# Surrogate-model predictions for known or invented materials

Calculations on amorphous Y50Ti50 oxynitride with 10% N with ML-r2SCAN+rVV10 (remark: a learned potential made the glass) yield a formation energy of -3.44 eV per atom.